C2/m TaSb2(001) on P-43m Cu3TaTe4(100); ML-r2SCAN+rVV10; interface dipole barrier: -0.27 eV
P42/mnm MgH2(100) on I222 Ag2BaSnSe4(001); ML-r2SCAN+rVV10; interface dipole barrier: -0.19 eV
NaScO2 (0001)/boron arsenide (110); ML-r2SCAN+rVV10; interface dipole barrier: -2.52 eV
VFeSb (110)/cubic zinc sulfide (110); ML-r2SCAN+rVV10; interface dipole barrier: -0.15 eV
silicon (110)/gallium fluoride (01-12); ML-r2SCAN+rVV10; interface dipole barrier: -1.88 eV
potassium chloride (100)/calcium orthovanadate (11-2); ML-r2SCAN+rVV10; interface dipole barrier: -0.94 eV
tin dioxide (110)/silver sulfate (001); ML-r2SCAN+rVV10; interface dipole barrier: 0.90 eV
cubic lead titanate (100)/yttrium orthovanadate (100); ML-r2SCAN+rVV10; interface dipole barrier: -0.45 eV
platinum (111)/indium vanadate (112); ML-r2SCAN+rVV10; interface dipole barrier: -0.32 eV
tantalum diantimonide (001)/zinc oxide (10-10); ML-r2SCAN+rVV10; interface dipole barrier: -0.64 eV
AgScO2 (01-12)/trigonal lanthanum oxide (0001); ML-r2SCAN+rVV10; interface dipole barrier: 0.38 eV
A15 tungsten (110)/lanthanum disilicate (011); ML-r2SCAN+rVV10; interface dipole barrier: 3.40 eV
zirconium trisulfide (001)/cadmium diarsenide (110); ML-r2SCAN+rVV10; interface dipole barrier: 0.52 eV
tin diselenide (0001)/SrMg2Bi2 (0001); ML-r2SCAN+rVV10; interface dipole barrier: 1.48 eV
cesium oxide (0001)/silicon (110); ML-r2SCAN+rVV10; interface dipole barrier: -3.14 eV
NaMgAs (001)/LSO (10-1); ML-r2SCAN+rVV10; interface dipole barrier: -1.05 eV